Machine-learning estimates, not calculations

Al2O3 (space group C2/m), Mo atom at an interstitial site in the +6 charge state, θ-phase | surrogate HSE06 | migration barrier: 2.7 eV
Hf0.5Zr0.5O2 in hafnia's polar orthorhombic form, with Hf and Zr in alternate (001) planes, Au on interstitial sites in charge state +1 | ML-predicted r2SCAN | migration barrier: 1.25 eV
ZnO (space group P63mc), Mn migration by the interstitial mechanism, wurtzite, charge +3 | ML-predicted HSE06 | diffusion barrier: 0.96 eV
α-quartz SiO2, diffusing Cu interstitials in the +2 charge state | estimated r2SCAN | diffusion barrier: 0.23 eV
Si, Be atom at an interstitial site in the 0 charge state, diamond-cubic | ML-predicted HSE06 | hopping barrier for long-range diffusion: 0.64 eV
YOF (space group R-3m), interstitial Ar atom with charge 0, rhombohedral | ML-estimated r2SCAN | kinetic barrier to long-range diffusion: 1.46 eV
GeO2, Ga atom at an interstitial site with charge +1, rutile | surrogate r2SCAN | migration energy: 0.55 eV
4H-SiC, mobile interstitial N with charge +1 | ML-r2SCAN | migration energy: 2.36 eV